Machine-learning estimates for possibly hypothetical materials (not simulated directly)

In3TaO7 (C2221) by ML-r2SCAN shifted to the HSE06 gap → birefringence at 589 nm 0.045
triclinic Co2Cr4Hg3O12 (P-1, triclinic) by ML-r2SCAN+U → E(lowest non-FM order) − E(FM) -8 meV per magnetic atom
Cu4HfTe4 (I-42m) by ML-r2SCAN+rVV10 and r2SCAN → maximum e31,f of a clamped film 0.042 C m⁻²
V3InRh2O12 (I41/amd) by ML-r2SCAN+U → predicted minimum direct band gap 1.42 eV